Values estimated by a neural network for materials that may not exist (not simulated directly).

compound; space group; case; method; remark; result
Nb2Se/gallium nitride (0001) metal-semiconductor junction; -; -; ML-r2SCAN with HSE06 band edges; this method failed a lab check; n-SBH 0.33 eV
GaSb/Hg0.625Cd0.375S0.8125Te0.1875 on GaSb(001); -; -; ML-HSE06 + SOC; this method failed a lab check; VBO (first layer − the second layer) 0.92 eV
Zr2Ni2Sb; P321; -; ML-rev-vdW-DF2; -; formation enthalpy -0.62 eV per atom
SnGeO4; I41md; H_{i}; ML-r2SCAN with HSE06 band edges; further charges may be stable; charge-state transition level (0/1+) referenced to the VBM 3.02 eV
ScFe2SiC; Cmcm; -; ML-r²SCAN; -; elastic shear modulus 82 GPa
CuInSiS4; I-4; (110) slab; ML-r²SCAN; -; surface energy γ 0.58 J/m2
Fdd2 Sr3P4(110) on P6/mmm LaZn5(10-10); -; -; ML-r2SCAN+rVV10; this method failed a lab check; W_sep 1.58 J/m2
LuHg; Pm-3m; -; ML-PBEsol + SOC; -; room-temperature resistivity 23.1 μΩ-cm
Ba3SbO6; R-3; -; ML-r²SCAN; -; intraband plasma frequency 0.64 eV
P-6m2 TaN(10-10) on I41/a CaWO4(001); -; -; ML-r2SCAN+rVV10; this method failed a lab check; W_sep 0.76 J/m2
Li3Al10Ru3Pt2Au; Pmc21; -; ML-GGA-PBEsol; -; room-temperature resistivity 16.1 μΩ-cm
YMnGaO5; Cc; Va_{O}⁰, O-rich conditions; ML-r2SCAN+U; -; formation energy 2.94 eV
Mn3Pt12Sn; P4/mmm; (105) slab; ML-r²SCAN; -; surface energy γ 1.74 J/m2
Ca2In2O5; Ima2; Mn_{Ca}; ML-DD-RSH-CAM; further charges may be stable; charge-state transition level (1-/0) referenced to the VBM 3.88 eV
CuAgAu3; C2/m; -; ML-r²SCAN; -; K0 139 GPa
omega-Hf; -; isolated Mn solute atom; ML-r²SCAN; -; impurity solution energy relative to its pure element 0.48 eV
BiMgO3; R-3; (10-14) slab, from the bulk band edges; ML-HSE; -; ionization potential (IP) 6.49 eV
AcY3Se4S2; C2221; -; ML-r²SCAN; -; average electron effective mass 0.57 m_0
SrNpBr6; R-3; -; ML-r2SCAN+rVV10; -; estimated E_gap 1.61 eV
AlVO4; I-4; -; ML-HSE; -; electronic contribution to the dielectric constant 2.38
dinickel silicide/InGaAs2(001) metal-semiconductor junction; -; -; ML-r²SCAN; -; interfacial energy per unit area (γ_int) 1.45 J/m2
Cs2ScRe(CN)6; Fm-3m; -; ML-r2SCAN+rVV10; -; elastic shear modulus 20.2 GPa
F-43m CdTe(111)B on I4/mmm Bi2O2Se(112); -; -; ML-r2SCAN+rVV10; this method failed a lab check; W_sep 0.60 J/m2
a-Ni–Al–Si–B (56 at.% Ni, 29 at.% Al, 8 at.% Si and 7 at.% B); -; -; ML-r²SCAN; a learned potential made the glass; material density 6.40 g/cm^3
cubic ruthenium aluminide (110)/orthorhombic Ba3P4(100) junction, coincidence cell 4; -; -; ML-r2SCAN+rVV10; this method failed a lab check; W_sep 2.22 J/m2
SrAu2S2; I41/amd; Li_{Sr}; ML-r2SCAN+rVV10 with HSE06 band edges; further charges may be stable; charge-state transition level (1-/0) referenced to the VBM 0.08 eV
Ba2HfSnO6; Fm-3m; -; ML-r²SCAN; -; hole effective mass mp* 2.06 m_0
rhombohedral thorium(IV) nitride (0001)/cubic cobalt(100) junction, coincidence cell 2; -; -; ML-r2SCAN+rVV10; this method failed a lab check; W_sep 2.28 J/m2
Ca2Mn2C3; C2/m; -; ML-r²SCAN; -; K0 97 GPa
V2Ag4N2Cl2O11; P-6m2; N_Cl + Cl_N antisite pair, charge: 0; ML-r²SCAN; -; total energy change on exchanging the positions of two nearby atoms 2.88 eV
Cu2B2Te3Se; C2; (101) slab; ML-r²SCAN; -; surface energy γ 0.33 J/m2
ditungsten boride/aluminum antimonide (001) metal-semiconductor junction; -; -; ML-r²SCAN; -; interfacial energy per unit area (γ_int) 1.87 J/m2